Predictions of a model fitted to DFT (not simulated directly)

[ML-r2SCAN+rVV10] amorphous Nb39B28N33 at 3.372 g/cm³ (remark: a learned potential made the glass): Young's modulus = 506 GPa
[ML-r2SCAN] amorphous Co-Si-Zr alloy (22 at.% Si and 20 at.% Zr, balance Co) (remark: a learned potential made the glass; the modulus is about 15% above a fully relaxed glass's): Young's modulus = 157 GPa